Estimated by a model fitted to DFT

Calculations on a nearest-neighbor Ti_Si–Cu_i pair in 4H-SiC with ML-HSE yield a binding energy (positive if they attract) (Fermi level at the conduction band's bottom) of 0.76 eV.
Calculations on a nearest-neighbor Si_N–V_O pair in Si2N2O (Cmc21) with estimated HSE (remark: shallow levels aren't counted) yield a transition level above valence band (0/-1) of 2.86 eV.
Calculations on a nearest-neighbor Si_Ga–Mn_i pair in monoclinic Ga2O3 with ML-estimated HSE (remark: shallow levels aren't counted) yield a transition level below conduction band (+4/+3) of 3.04 eV.
Calculations on a nearest-neighbor N_O–F_i pair in tetragonal rutile SnO2 with estimated HSE (remark: shallow levels aren't counted) yield a transition level above valence band (+5/+4) of 0.21 eV.
Calculations on Cd on Be's site next to Te on O's site in wurtzite BeO (P63mc) with ML-estimated HSE (remark: shallow levels aren't counted) yield a transition level above valence band (+2/+1) of 1.72 eV.
Calculations on a nearest-neighbor Fe_Al–P_Al pair in sapphire (Al2O3) with ML-predicted HSE (remark: shallow levels aren't counted) yield a transition level above valence band (-3/-4) of 7.68 eV.
With ML-estimated HSE, we obtain for a nearest-neighbor B_Hf–Sc_Hf pair in HfO2 (Pca21) (remark: shallow levels aren't counted) a transition level above valence band (0/-2) of 1.42 eV.
With ML-HSE, we obtain for a nearest-neighbor C_N–Ge_B pair in cubic BN a binding energy (positive if they attract) (between neutral defects) of 5.95 eV.
Calculations on N on O's site next to Re on Ti's site in anatase TiO2 (I41/amd) with ML-predicted HSE yield a binding energy (positive if they attract) (Fermi level at the host's own trapped hole's level) of -3.37 eV.
With surrogate HSE, we obtain for a nearest-neighbor Ta_Hf–Ta_Si pair in HfSiO4 (I41/amd) a binding energy (positive if they attract) (Ta_Hf(0) + Ta_Si(0) → Ta_Hf–Ta_Si(0)) of 1.12 eV.
With ML-estimated HSE, we obtain for a nearest-neighbor Ag_Si–Ge_Si pair in Si (remark: shallow levels aren't counted) a transition level above valence band (0/-1) of 0.79 eV.
With surrogate HSE, we obtain for a nearest-neighbor Mn_Ga–S_N pair in GaN a binding energy (positive if they attract) (Fermi level at mid-gap) of 0.85 eV.
Calculations on As_i diffusion in rhombohedral LaAlO3 (q = +5) with ML-estimated HSE yield a migration barrier of 2.47 eV.
With surrogate HSE, we obtain for a nearest-neighbor Mo_Y–Zr_Y pair in cubic Y2O3 (Ia-3) (remark: shallow levels aren't counted) a transition level above valence band (+1/0) of 4.68 eV.
Calculations on a nearest-neighbor Al_Zr–Mn_Zr pair in baddeleyite (ZrO2) with estimated HSE yield a binding energy (positive if they attract) (Al_Zr(0) + Mn_Zr(+1) → Al_Zr–Mn_Zr(+1)) of 0.59 eV.
With ML-predicted HSE, we obtain for a nearest-neighbor V_Ge–Cu_i pair in Ge a binding energy (positive if they attract) (between neutral defects) of 1.75 eV.
With ML-r²SCAN, we obtain for Ba migration by the interstitial mechanism in MoS2 (P63/mmc) (bulk 2H, charge +2) a migration barrier of 1.5 eV.
Calculations on Ag on Ge's site next to interstitial H in zinc-blende SiGe (F-43m) (an ordered alloy) with ML-estimated HSE yield a binding energy (positive if they attract) (Ag_Ge(-1) + H_i(-1) → Ag_Ge–H_i(-2)) of 0.65 eV.
With surrogate HSE, we obtain for a nearest-neighbor Al_Hf–Be_Hf pair in ordered Hf0.5Zr0.5O2 (Pc) (ordered alloy) a binding energy (positive if they attract) (between neutral defects) of 1.43 eV.
With ML-estimated r²SCAN, we obtain for Ge migration by the interstitial mechanism in BAs (F-43m) (zinc-blende, charge 0) a migration barrier of 1.38 eV.
Calculations on a nearest-neighbor N_i–O_i pair in diamond (C) with ML-estimated HSE yield a binding energy (positive if they attract) (N_i(0) + O_i(0) → N_i–O_i(0)) of 2.36 eV.
Calculations on a nearest-neighbor S_O–Ti_In pair in bixbyite In2O3 (Ia-3) with ML-estimated HSE yield a binding energy (positive if they attract) (Fermi level at the conduction band's bottom) of 0.05 eV.
With ML-estimated HSE, we obtain for a nearest-neighbor Ni_Zn–Si_Se pair in ZnSe a binding energy (positive if they attract) (Ni_Zn(0) + Si_Se(0) → Ni_Zn–Si_Se(0)) of 0.72 eV.
Calculations on Na on Al's site next to a vacancy of Al in wurtzite AlN (P63mc) with surrogate HSE (remark: shallow levels aren't counted) yield a transition level above valence band (-1/-2) of 2.46 eV.